Surrogate-model predictions

{"compound": "monoclinic HfO2", "space_group": "P21/c", "system": "Y on Hf's site next to interstitial Na", "method": "ML-estimated HSE06 hybrid DFT", "binding energy (neutral defects, isolated defects minus complex) [eV]": 5.36}
{"compound": "bixbyite In2O3", "space_group": "Ia-3", "system": "As on In's site next to Mg on In's site", "method": "surrogate HSE06 hybrid DFT", "binding energy ((As_In–Mg_In)^• from As_In^•• + Mg_In′, isolated defects minus complex) [eV]": 0.96}
{"compound": "wurtzite AlN", "system": "Ca-Sn pair (Ca_Al–Sn_Al)", "method": "ML-predicted HSE06 hybrid DFT", "binding energy (Fermi level at the conduction band minimum, isolated defects minus complex) [eV]": -0.23}
{"compound": "β-Ga2O3", "space_group": "C2/m", "system": "pair made of Ga-site Re and a vanadium interstitial defect", "method": "estimated HSE06 hybrid DFT", "binding energy (neutral defects, isolated defects minus complex) [eV]": 0.89}
{"compound": "ZnGaInO4", "space_group": "P2/m", "system": "Ge-Zn pair (Ge_In–Zn_Ga), long-range-ordered alloy", "method": "ML-HSE06 hybrid DFT", "binding energy ((Ge_In–Zn_Ga)^• from Ge_In^• + Zn_Ga^×, isolated defects minus complex) [eV]": 0.15}
{"compound": "cubic Y2O3", "space_group": "Ia-3", "system": "C on Y's site next to Sr on Y's site", "method": "surrogate HSE06 hybrid DFT", "binding energy ((C_Y–Sr_Y)′′′′′ from C_Y′′′′ + Sr_Y′, isolated defects minus complex) [eV]": -0.6}
{"compound": "diamond cubic Si", "space_group": "Fd-3m", "system": "N-Na pair (N_Si–Na_i)", "method": "ML-estimated HSE06 hybrid DFT", "binding energy (Fermi level in the middle of the gap, isolated defects minus complex) [eV]": 0.8}
{"compound": "hexagonal BN", "system": "In-Si pair (In_B–Si_B)", "method": "ML-HSE06 hybrid DFT", "binding energy ((In_B–Si_B)^• from In_B^× + Si_B^•, isolated defects minus complex) [eV]": 0.25}
{"compound": "quartz (SiO2)", "space_group": "P3221", "system": "Cu-N pair (Cu_Si–N_i)", "method": "ML-predicted HSE06 hybrid DFT", "binding energy (Fermi level in the middle of the gap, isolated defects minus complex) [eV]": 3.05}
{"compound": "alpha-Al2O3", "space_group": "R-3c", "system": "C-Na pair (C_O–Na_i)", "method": "ML-predicted HSE06 hybrid DFT", "binding energy ((C_O–Na_i)^••••••• from C_O^•••••• + Na_i^•, isolated defects minus complex) [eV]": -1.94}
{"compound": "CaF2", "space_group": "Fm-3m", "system": "Sn-C pair (Sn_Ca–C_i)", "method": "ML-estimated HSE06 hybrid DFT", "binding energy ((Sn_Ca–C_i)^• from Sn_Ca^• + C_i^×, isolated defects minus complex) [eV]": 2.25}
{"compound": "MgO", "space_group": "Fm-3m", "system": "Re on Mg's site next to a vacancy of O", "method": "estimated HSE06 hybrid DFT", "binding energy ((Re_Mg–V_O)^•••• from Re_Mg^•• + V_O^••, isolated defects minus complex) [eV]": -1.63}
{"compound": "zincite (ZnO)", "system": "Ag-F pair (Ag_Zn–F_i)", "method": "estimated HSE06 hybrid DFT", "binding energy ((Ag_Zn–F_i)^× from Ag_Zn^× + F_i^×, isolated defects minus complex) [eV]": 0.75}
{"compound": "C", "space_group": "Fd-3m", "system": "Zn-H pair (Zn_C–H_i)", "method": "ML-predicted HSE06 hybrid DFT", "binding energy (Fermi level at the valence band maximum, isolated defects minus complex) [eV]": 1.73}
{"compound": "cubic Sc2O3", "space_group": "Ia-3", "system": "Sr on Sc's site next to Zn on Sc's site", "method": "ML-HSE06 hybrid DFT", "binding energy ((Sr_Sc–Zn_Sc)^• from Sr_Sc^× + Zn_Sc^•, isolated defects minus complex) [eV]": 1.02}
{"compound": "zincblende SiGe", "space_group": "F-43m", "system": "Sb-Cr pair (Sb_Si–Cr_i), long-range-ordered alloy", "method": "ML-predicted HSE06 hybrid DFT", "binding energy (neutral defects, isolated defects minus complex) [eV]": 0.22}
{"compound": "wurtzite BeO", "space_group": "P63mc", "system": "S-Cl pair (S_O–Cl_i)", "method": "estimated HSE06 hybrid DFT", "binding energy (Fermi level in the middle of the gap, isolated defects minus complex) [eV]": 0.89}
{"compound": "wurtzite GaN", "system": "Be-W pair (Be_Ga–W_Ga)", "method": "ML-predicted HSE06 hybrid DFT", "binding energy ((Be_Ga–W_Ga)^• from Be_Ga′ + W_Ga^••, isolated defects minus complex) [eV]": 1.04}
{"compound": "diamond-cubic Ge", "space_group": "Fd-3m", "system": "Ga-Te pair (Ga_Ge–Te_Ge)", "method": "ML-estimated HSE06 hybrid DFT", "binding energy (neutral defects, isolated defects minus complex) [eV]": 1.58}
{"compound": "rutile SnO2", "space_group": "P42/mnm", "system": "vacancy-Li pair (V_O–Li_i)", "method": "ML-HSE06 hybrid DFT", "binding energy (neutral defects, isolated defects minus complex) [eV]": 0.26}
{"compound": "molybdenite (MoS2)", "space_group": "P63/mmc", "system": "Ba-Ca pair (Ba_Mo–Ca_Mo)", "method": "estimated HSE06 hybrid DFT", "binding energy ((Ba_Mo–Ca_Mo)′′′ from Ba_Mo′ + Ca_Mo′′, isolated defects minus complex) [eV]": 0.17}
{"compound": "zinc-blende AlAs", "space_group": "F-43m", "system": "interstitial H next to interstitial vanadium (V, which isn't a vacancy)", "method": "surrogate HSE06 hybrid DFT", "binding energy ((H_i–vanadium_i)^• from H_i′ + vanadium_i^••, isolated defects minus complex) [eV]": 1.5}
{"compound": "monoclinic ZrO2", "space_group": "P21/c", "system": "Li on Zr's site next to interstitial Cl", "method": "ML-predicted HSE06 hybrid DFT", "binding energy ((Li_Zr–Cl_i)^× from Li_Zr′ + Cl_i^•, isolated defects minus complex) [eV]": 1.98}
{"compound": "2H-WSe2", "space_group": "P63/mmc", "system": "Be on W's site next to a vacancy of W", "method": "ML-HSE06 hybrid DFT", "binding energy ((Be_W–V_W)′ from Be_W′ + V_W^×, isolated defects minus complex) [eV]": 1.41}